# Machine-learning estimates for materials that may not exist (not first-principles results)

Crystal & Space group & Case & Functional & Formation enthalpy [eV] \\
\hline
Ga8In6Mg & R-3, no. 148 & Va_{In}^{×}, under indium-rich conditions & ML-DFT-r2SCAN & 0.25 \\
EuSbO4 & I41/a & neutral O vacancy, O-rich & ML-DFT-r2SCAN & 2.16 \\
AlTa4N3 & P63/mmc & neutral N vacancy, N-rich & ML-DFT-r2SCAN & 1.81 \\
Ti4PSe5 & C2/m, no. 12 & Va_{Se}^{×}, under selenium-rich conditions & ML-DFT-r2SCAN & 2.50 \\
Zr3GeC2 & P63/mmc, no. 194 & Va_{C}^{×}, under carbon-rich conditions & ML-DFT-r2SCAN & 2.78 \\
Mn3La4GeSe4O4 & P4/nmm, no. 129 & Va_{Se}^{×}, under selenium-rich conditions & ML-DFT-r2SCAN & 3.91 \\
ErCuAu & Pnma & neutral Au vacancy, Au-rich & ML-DFT-r2SCAN & 2.19 \\
Bi2MnZr3Sc3 & P-62m, no. 189 & Va_{Sc}^{×}, under scandium-rich conditions & ML-DFT-r2SCAN & 1.94 \\
YSr2Sb3Te8 & C2/m, no. 12 & Va_{Te}^{×}, under tellurium-rich conditions & ML-r2SCAN+rVV10 & 1.76 \\
CrSbS2 & P2/c, no. 13 & Va_{S}^{×}, under sulfur-rich conditions & ML-DFT-r2SCAN & 2.38 \\
Rh2ZnAl & Fm-3m & neutral Al vacancy, Al-rich & ML-DFT-r2SCAN & 4.49 \\
trimagnesium diarsenate (Mg3(AsO4)2) & P21/c, no. 14 & Va_{O}^{×}, under oxygen-rich conditions & ML-DFT-r2SCAN & 2.70 \\
zinc titanium nitride (ZnTiN2) & P4/nmm, no. 129 & Va_{Zn}^{×}, under zinc-rich conditions & ML-DFT-r2SCAN & 2.44 \\
ScHO & F-43m & neutral H vacancy, H-rich & ML-DFT-r2SCAN & 1.60 \\
AuPdCa4 & C2/c, no. 15 & Va_{Pd}^{×}, under palladium-rich conditions & ML-DFT-r2SCAN & 1.83 \\
Li4SnSe4 & Pnma & neutral Se vacancy, Se-rich & ML-r2SCAN+rVV10 & 1.61 \\